# Approximate values from a learned model for materials that may not exist

[ML-r2SCAN+rVV10] C12F12CdO6 (C2/c): single-crystal elastic constant C12 = 11 GPa
[ML-DFT-r2SCAN] Ni8P (No. 139): single-crystal elastic constant C12 = 111 GPa
[ML-DFT-r2SCAN] BIrO4 (No. 57): single-crystal elastic constant C12 = 99 GPa
[ML-DFT-r2SCAN] Ta2GaAs3 (P-4m2): single-crystal elastic constant C12 = 117 GPa
[ML-r2SCAN+rVV10] Y2AsS (No. 194): single-crystal elastic constant C12 = 52 GPa
[ML-r2SCAN+U] Mg2Fe3Sb(PO4)6 (R3): single-crystal elastic constant C12 = 94 GPa
[ML-DFT-r2SCAN] MoMn2TaCs2As4 (No. 119): single-crystal elastic constant C12 = 24 GPa
[ML-DFT-r2SCAN] LiScC2O6 (No. 2): single-crystal elastic constant C12 = 69 GPa
[ML-DFT-r2SCAN] IrNi9Zn4Mn7Ti (No. 216): single-crystal elastic constant C12 = 134 GPa
[ML-DFT-r2SCAN] ZnNiLaSi2 (No. 129): single-crystal elastic constant C12 = 49 GPa
[ML-DFT-r2SCAN] Sc2MnAg3Pd6 (Ibam): single-crystal elastic constant C12 = 109 GPa
[ML-DFT-r2SCAN] AlRhSrY (No. 216): single-crystal elastic constant C12 = 50 GPa
[ML-DFT-r2SCAN] Ga3RhCa3 (No. 146): single-crystal elastic constant C12 = 39 GPa
[ML-DFT-r2SCAN] Zr4HfO (No. 15): single-crystal elastic constant C12 = 80 GPa
[ML-DFT-r2SCAN] ZnSbF6 (No. 148): single-crystal elastic constant C12 = -6 GPa
[ML-DFT-r2SCAN] Au9Zn10Mg4Ca3Sr6 (No. 8): single-crystal elastic constant C12 = 42 GPa
[ML-DFT-r2SCAN] CuSi2 (No. 64): single-crystal elastic constant C12 = 75 GPa
[ML-DFT-r2SCAN] Ag4GaInAl2S8 (No. 2): single-crystal elastic constant C12 = 49 GPa
[ML-DFT-r2SCAN] TcMg2Lu3C3 (No. 15): single-crystal elastic constant C12 = 44 GPa
[ML-DFT-r2SCAN] Bi3Pr2Se3O2 (No. 139): single-crystal elastic constant C12 = 62 GPa
[ML-DFT-r2SCAN] Ba3Ta2O18P4 (No. 2): single-crystal elastic constant C12 = 34 GPa
[ML-r2SCAN+rVV10 and r2SCAN] BeI2 (P3m1): single-crystal elastic constant C12 = 10 GPa
[ML-r2SCAN+rVV10] Zr3YSe4 (No. 166): single-crystal elastic constant C12 = 65 GPa
[ML-r2SCAN and HSE06] BaCuPO4F (No. 19): single-crystal elastic constant C12 = 58 GPa
[ML-DFT-r2SCAN] KGaF4 (potassium tetrafluorogallate) (No. 144): single-crystal elastic constant C12 = 22 GPa
[ML-r2SCAN+rVV10] Nb2NaCl11 (No. 2): single-crystal elastic constant C12 = 9 GPa
[ML-DFT-r2SCAN] Sn5Ni3In5Sb2 (No. 194): single-crystal elastic constant C12 = 57 GPa
[ML-DFT-r2SCAN] Al4CaC (No. 191): single-crystal elastic constant C12 = 48 GPa
[ML-DFT-r2SCAN] Nb2Te2Se (P21/m): single-crystal elastic constant C12 = 32 GPa
[ML-DFT-r2SCAN] Ru3HfSc2Ge3 (No. 38): single-crystal elastic constant C12 = 120 GPa
[ML-DFT-r2SCAN] Al4Dy2O9 (No. 2): single-crystal elastic constant C12 = 108 GPa
[ML-r2SCAN+U and HSE06] DyGd3O6 (No. 36): single-crystal elastic constant C12 = 81 GPa